Formula & Space group & System & Theory & Remark & Result \\
\hline
hexagonal cesium cadmium bromide & P6₃/mmc, No. 194 & Sᵢ defect, under the most favorable growth conditions for the defect & ML-r2SCAN+rVV10 with HSE06 band edges & further charges may be stable & formation energy with Fermi level in mid gap 1.9 eV \\
tetragonal MgAs₄ & P4₁2₁2, No. 92 & Si_As defect, under the most favorable growth conditions for the defect & ML-r2SCAN with HSE06 band edges & further charges may be stable & formation energy with Fermi level in mid gap 0.7 eV \\
hexagonal tin disulfide & P6₃mc, No. 186 & Ge_S defect, under the most favorable growth conditions for the defect & ML-r2SCAN+rVV10 with HSE06 band edges & further charges may be stable & formation energy with Fermi level in mid gap 1.8 eV \\
GaAl2N3 & Cc & C on N's site, in the growth that favours it most & ML-r2SCAN with HSE06 band edges & further charges may be stable & formation energy with Fermi level in mid gap 2.6 eV \\
orthorhombic aluminum monosulfide & Pnma, No. 62 & V_Al defect, under the most favorable growth conditions for the defect & ML-r2SCAN+rVV10 with HSE06 band edges & further charges may be stable & formation energy with Fermi level in mid gap 2.1 eV \\
monoclinic Cu₂CdSiSe₂S₂ & C2, No. 5 & Li_Cd defect, under the most favorable growth conditions for the defect & ML-r2SCAN with HSE06 band edges & further charges may be stable & formation energy with Fermi level in mid gap 0.0 eV \\
Ni2Hf3O8 & C2/m & interstitial Pd & an ML model of the study of a defect (r2SCAN, against HSE06's band edges) & further charges may be stable & defect's formation energy in mid-gap, under the growth that favours it 2.5 eV \\
monoclinic HgZn₂Se₃ & Cc, No. 9 & Co_Hg defect, under the most favorable growth conditions for the defect & ML-r2SCAN+rVV10 with HSE06 band edges & further charges may be stable & formation energy with Fermi level in mid gap 0.2 eV \\
La4Al2O9 & P21/c & interstitial H, in the growth that favours it most & ML-r2SCAN with HSE06 band edges & further charges may be stable & formation energy with Fermi level in mid gap 0.6 eV \\
Bi2O2Se & C2/c & Zn on Bi's site, in the growth that favours it most & ML-r2SCAN+rVV10 with HSE06 band edges & further charges may be stable & formation energy with Fermi level in mid gap 1.4 eV \\
MgP2 & Cmce & Co on Mg's site & an ML model of the study of a defect (r2SCAN, against HSE06's band edges) & further charges may be stable & defect's formation energy in mid-gap, under the growth that favours it 1.6 eV \\
Cd4MgTe5 & R3m & interstitial Cd, in the growth that favours it most & ML-r2SCAN+rVV10 with HSE06 band edges & further charges may be stable & formation energy with Fermi level in mid gap 1.2 eV \\
rhombohedral MgGa₂Se₂S₂ & R3̄m, No. 166 & Hᵢ defect, under the most favorable growth conditions for the defect & ML-r2SCAN+rVV10 with HSE06 band edges & further charges may be stable & formation energy with Fermi level in mid gap 1.0 eV \\
triclinic Mg₄Ta₂O₉ & P1̄, No. 2 & V_O defect, under the most favorable growth conditions for the defect & ML-r2SCAN with HSE06 band edges & further charges may be stable & formation energy with Fermi level in mid gap 0.2 eV \\
Ga2TeS4 & I4/m & Ga vacancy, in the growth that favours it most & ML-r2SCAN+rVV10 with HSE06 band edges & further charges may be stable & formation energy with Fermi level in mid gap 0.6 eV \\
Mn2SBr2 & R3m & Te on Br's site, in the growth that favours it most & ML-r2SCAN+rVV10 with HSE06 band edges & further charges may be stable & formation energy with Fermi level in mid gap 0.6 eV \\
monoclinic Ba₂GeTe₂Se₂ & P2₁/m, No. 11 & La_Ba defect, under the most favorable growth conditions for the defect & ML-r2SCAN+rVV10 with HSE06 band edges & further charges may be stable & formation energy with Fermi level in mid gap 0.5 eV \\
monoclinic K₂Al₄SnTe₈ & C2, No. 5 & V_Te defect, under the most favorable growth conditions for the defect & ML-r2SCAN with HSE06 band edges & further charges may be stable & formation energy with Fermi level in mid gap 1.9 eV \\
monoclinic Sr₂ErTaO₆ & P2₁/c, No. 14 & V_O defect, under the most favorable growth conditions for the defect & ML-r2SCAN with HSE06 band edges & further charges may be stable & formation energy with Fermi level in mid gap -0.8 eV \\
trigonal MgCdTe₂ & P3m1, No. 156 & Hᵢ defect, under the most favorable growth conditions for the defect & ML-r2SCAN+rVV10 with HSE06 band edges & further charges may be stable & formation energy with Fermi level in mid gap 2.0 eV \\
tetragonal Ba₂ZrO₄ & I4/mmm, No. 139 & Znᵢ defect & an ML model of the study of a defect (r2SCAN, against HSE06's band edges) & further charges may be stable & defect's formation energy in mid-gap, under the growth that favours it 1.7 eV \\
rhombohedral ScInSe₂ & R3̄m, No. 166 & Sb_Se defect & an ML model of the study of a defect (r2SCAN+rVV10, against HSE06's band edges) & further charges may be stable & defect's formation energy in mid-gap, under the growth that favours it 0.5 eV \\
monoclinic BaLaInSe₄ & P2₁/m, No. 11 & V_In defect, under the most favorable growth conditions for the defect & ML-r2SCAN+rVV10 with HSE06 band edges & further charges may be stable & formation energy with Fermi level in mid gap 1.2 eV \\
La2Al2GaBiB2O12 & P2/c & Ni on La's site, in the growth that favours it most & ML-r2SCAN with HSE06 band edges & further charges may be stable & formation energy with Fermi level in mid gap 1.5 eV \\